cubic CdTe(110)/anti-Ruddlesden-Popper Ca₄P₂O(001) by ML-r²SCAN+rVV10 with HSE06 band edges => valence-band offset (film minus the substrate) -0.04 eV
rhombohedral NdAlO₃(10-14)/tetragonal Si₃Ge(112) [diamond structure (110)] by ML-r²SCAN+rVV10 with HSE06 band edges (remark: 4f levels left out) => valence-band offset (film minus the substrate) -4.48 eV
trigonal MgAl₂C₂(0001)/cubic InP(100) by ML-r²SCAN+rVV10 with HSE06 band edges => valence-band offset (film minus the substrate) 0.27 eV
tetragonal ScVO₄(101)/tetragonal Pb₂ZrTiO₆(100) [perovskite (110)] by ML-r²SCAN+rVV10 with HSE06 band edges => valence-band offset (film minus the substrate) -1.46 eV
trigonal La₂O₂S(0001)/orthorhombic BaTiO₃(100), lattice match 2 by ML-r²SCAN+rVV10 with HSE06 band edges => valence-band offset (film minus the substrate) 0.83 eV
tetragonal Bi₂O₂Te(101)/rhombohedral La₂GeI₂(0001) by ML-r²SCAN+rVV10 with HSE06 band edges => valence-band offset (film minus the substrate) 0.52 eV
cubic C(110)/PbFCl-type LaSF(001) by ML-r²SCAN+rVV10 with HSE06 band edges => valence-band offset (film minus the substrate) 0.93 eV
tetragonal PbClF(001)/tetragonal InGaP₂(100) [zincblende (110)] by ML-r²SCAN+rVV10 with HSE06 band edges => valence-band offset (film minus the substrate) -2.68 eV
tetragonal Ba₂ZrO₄(001)/half-Heusler DyNiSb(100) by ML-r²SCAN+rVV10 with HSE06 band edges (remark: 4f levels left out) => valence-band offset (film minus the substrate) -3.30 eV
cubic GaSb(110)/orthorhombic BaTiO₃(100) by ML-r²SCAN+rVV10 with HSE06 band edges => valence-band offset (film minus the substrate) 3.11 eV
Ia-3 Sc2O3(110) on F-43m BeS(110) by ML-r²SCAN+rVV10 with HSE06 band edges => valence-band offset (film minus the substrate) -2.11 eV
tetragonal Cu₂S(102)/monoclinic Nb₂O₅(100) by ML-r²SCAN+rVV10 with HSE06 band edges => valence-band offset (film minus the substrate) 3.11 eV